Estimates, from a fitted model

For each compound: ML-estimated band-gap energy [eV]; ML-estimated shear modulus [GPa]; ML-estimated bulk modulus [GPa]
Cr₄Cu₃I₆O₂₄ 2.22 30.3 52
Tl₀.₇₅Ag₀.₂₅BiSe₁.₆S₀.₂Te₀.₂ 0.47 17.0 39
Li₁.₉₅Rb₀.₀₅TeWO₆ 4.04 29.9 52
orthorhombic CsNdSe₃Zn (Cmcm, #63) 2.52 15.3 25
Cs₄Nb₃Se₁₄ 1.56 7.9 15
Ag6AsSe5Br 1.04 11.6 41
TiSe1.4O0.6 0.31 25.4 43
La₀.₈Y₀.₂H₃ 2.08 43.1 68
Lu₅InO₃.₆S₅.₄ 2.88 45.6 100
KCd(FeO2)3 1.95 41.0 110
Ni₀.₂₅Zn₁.₇₅OS 2.80 34.1 90
monoclinic KNbOF₄ (C2, #5) 4.75 15.6 26
Ba₂Cu₂Bi₄O₁₀ 1.59 32.1 57
Dy0.04Tm1.96CO2N2 4.66 36.3 130
CsBi(PSe₃)₂ 1.62 9.5 20
CsS2 2.59 5.6 12
Br₂BN₃ 4.24 6.2 11
ReH₄ 3.67 33.2 58
monoclinic Na₂BaO₂ (C2/c, #15) 4.24 33.2 58
CaBa2Sb2 1.30 16.0 29
Cs2Ge3Sb2O10 3.99 21.5 37
Na₇Fe₃Se₈ 1.21 11.0 25
Cs₂TeF₆ 5.15 7.6 16
SnBr₄O₁₂ 4.34 14.9 24